Estimated by a model fitted to DFT

surrogate r²SCAN+rVV10 gives the ScRh3(111) (Pm-3m)/Sb2Te(0001) (P-3m1) interface a work of separation per unit area of 2.16 J/m².

surrogate r²SCAN+rVV10 predicts that the Hf(0001) (P6_3/mmc)/YScO3(100) (Pnma) interface (remark: this method failed a lab check: work of separation) has a work of separation per unit area of 2.4 J/m².

surrogate r²SCAN+rVV10 gives P-62m SrP(10-10) on P63/mmc LaSeF(10-10) a work of separation per unit area of 0.92 J/m².

surrogate r²SCAN+rVV10 predicts that the Al(110) (Fm-3m)/Cu2ZnSiTe4(110) (I-42m) interface (remark: this method failed a lab check: work of separation) has a work of separation per unit area of 0.88 J/m².

surrogate r²SCAN+rVV10 predicts that the GaSe(0001) (P6_3/mmc)/LaRhO3(110) (Pnma) interface has a work of separation per unit area of 0.47 J/m².

surrogate r²SCAN+rVV10 gives the VIr3(100) (Pm-3m)/Ru(10-10) (P6_3/mmc) interface a work of separation per unit area of 5.99 J/m².

surrogate r²SCAN+rVV10 predicts that the YGa2(10-11) (P6/mmm)/Ti2AlC(0001) (P6_3/mmc) interface has a work of separation per unit area of 3.31 J/m².

surrogate r²SCAN+rVV10 gives the Pr2O3(0001) (P-3m1)/SiO2(10-11) (P3_221) interface a work of separation per unit area of 2.54 J/m².